Read every value below as a machine-learned estimate of what the stated method would give, not as a calculation or measurement. Some random noise has been added.

If you need the neutral-pair binding energy for Sb substituting for Si next to the O_Si substitutional defect in SiGe, surrogate HSE06 gives 0.50 eV.
The defect-pair binding energy (all species neutral, positive for attraction) obtained with surrogate HSE06 for a pair of adjacent defects in SiGe comprising interstitial Fe and a single Ni atom replacing Si is 1.82 eV.
With the surrogate HSE06 functional, the pair binding energy (neutral charge states, negative if unbound) for a pair of adjacent defects in germanium comprising N at an interstitial site and As on a host lattice site works out to 0.97 eV.
The short answer is that the surrogate HSE06 defect binding energy (pair and separate parts all uncharged, positive means bound) for the nearest-neighbour configuration of Co occupying one Ge site and the Ni_Si substitutional defect in SiGe, ordered as zinc blende (the real alloy is random) is about 0.1 eV.
Turning to a single vacancy adjacent to a substitutional Mn atom in germanium, the surrogate HSE06 neutral complex binding energy amounts to 1.4 eV.
The value we adopt for the surrogate HSE06 binding energy (neutral pair relative to its separate neutral parts, positive if bound) of germanium containing the Zr interstitial and substitutional As on the Ge site as nearest neighbours is 0.8 eV.
Entry for a dopant-vacancy complex of composition InV in silicon after capturing an interstitial Pt atom: surrogate HSE06 incremental binding energy (separate cluster and interstitial minus the combined complex, all neutral) = 3.8 eV.
At the surrogate HSE06 level, the cumulative binding energy for a vacancy decorated with two In and one Sb on adjacent substitutional sites in Si (Fd-3m) (remark: all defects neutral) is about 5.08 eV.
The total neutral-cluster binding energy for a cluster of three C substituted next to a vacancy in Ge (Fd-3m), according to surrogate HSE06, is 0.4 eV.
At the surrogate HSE06 level, the binding energy (drop in energy from two distant neutral defects to one neutral pair) for substitutional Al as a nearest neighbour of one Ru atom in an interstitial position in silicon is 1.5 eV.
Surrogate HSE06 | a defect pair in silicon with one Ta atom in an interstitial position next to the Be_Si substitutional defect (remark: all defects neutral) | binding energy | about 2.3 eV
The surrogate HSE06 number for the interstitial trapping energy (energy before capture minus energy after, neutral charge states throughout) of an interstitial vanadium atom trapped by a vacancy with one Bi on neighbouring lattice sites in Ge (Fd-3m) is about 2.8 eV.
According to surrogate HSE06, the sequential binding energy (energy with which the preformed neutral cluster holds one further neutral interstitial) for a vacant site bordered by two N in substitutional positions in Ge (Fd-3m) with one Pt atom in an interstitial position attached equals 2.67 eV.
For the first-neighbour pair formed by an interstitial Ti atom and one Co atom in an interstitial position in Ge, surrogate HSE06 gives the neutral binding energy (referenced to the two isolated neutral defects, positive if pairing is favoured) as about 1.79 eV.
